Surrogate-model predictions for possibly hypothetical materials (not first-principles results).

ML-r²SCAN run on YTaO4 [C2/c], at 300 K finished: lattice thermal conductivity = 6 W/(m K)
ML-r2SCAN+rVV10 run on cesium indium antimonide (CsInSb4) [No. 62], at T = 300 K finished: lattice thermal conductivity = 1.2 W/(m K)
ML-r²SCAN run on CaZnO2 [Pnma], at 300 K finished: lattice thermal conductivity = 4 W/(m K)
ML-r2SCAN+rVV10 run on CdIn2GeAs4 [No. 121], at T = 300 K finished: lattice thermal conductivity = 10 W/(m K)
ML-r2SCAN+U run on copper chromium phosphide (CuCr2P4) [No. 141], at T = 300 K finished: lattice thermal conductivity = 14 W/(m K)
ML-r²SCAN run on Ra7Pd(BO3)6 [R-3], at 300 K finished: lattice thermal conductivity = 1.2 W/(m K)
ML-r²SCAN run on KSrBe2(BO3)2F [No. 163], at T = 300 K finished: lattice thermal conductivity = 2.8 W/(m K)
ML-r2SCAN+U run on Sr2VSbO6 [No. 14], at T = 300 K finished: lattice thermal conductivity = 4 W/(m K)
ML-r2SCAN+rVV10 run on magnesium zinc beryllium selenide (MgZnBe2Se4) [No. 121], at T = 300 K finished: lattice thermal conductivity = 19 W/(m K)
ML-r2SCAN+U run on NiScF5 [C2/c], at 300 K finished: lattice thermal conductivity = 4 W/(m K)
ML-r2SCAN+rVV10 run on strontium gallium phosphide (SrGa2P2) [No. 194], at T = 300 K finished: lattice thermal conductivity = 11 W/(m K)
ML-r2SCAN+U+rVV10 run on rubidium cobalt iodide (RbCoI3) [No. 194], at T = 300 K finished: lattice thermal conductivity = 0.5 W/(m K)
ML-r2SCAN+rVV10 run on NaCd2AlTe4 [Pmn21], at 300 K finished: lattice thermal conductivity = 1.2 W/(m K)
ML-r²SCAN run on radium magnesium platinum sulfide (Ra3MgPt6S10) [No. 92], at T = 300 K finished: lattice thermal conductivity = 1.2 W/(m K)
ML-r²SCAN run on SrPo(BO3)2 [No. 148], at T = 300 K finished: lattice thermal conductivity = 2.7 W/(m K)
ML-r2SCAN+U run on hafnium scandium oxide (Hf3Sc2O9) [No. 15], at T = 300 K finished: lattice thermal conductivity = 5 W/(m K)
ML-r2SCAN+U run on NiV2O6 [Pbcn], at 300 K finished: lattice thermal conductivity = 6 W/(m K)
ML-r²SCAN run on Mg3Co3Sn3Bi3S17 [P-1], at 300 K finished: lattice thermal conductivity = 1.3 W/(m K)
ML-r2SCAN+U run on Ca2MnGeO6 [No. 14], at T = 300 K finished: lattice thermal conductivity = 8 W/(m K)
ML-r²SCAN run on Cs4Na7AgAu4O8 [No. 58], at T = 300 K finished: lattice thermal conductivity = 0.9 W/(m K)
ML-r²SCAN run on sodium dysprosium oxide (NaDyO2) [No. 14], at T = 300 K finished: lattice thermal conductivity = 5 W/(m K)
ML-r²SCAN run on Ca3Hf2In6ReO19 [No. 1], at T = 300 K finished: lattice thermal conductivity = 2.9 W/(m K)
ML-r²SCAN run on Na4WSe4S [No. 129], at T = 300 K finished: lattice thermal conductivity = 0.8 W/(m K)
ML-r²SCAN run on samarium(III) phosphate [No. 141], at T = 300 K finished: lattice thermal conductivity = 14 W/(m K)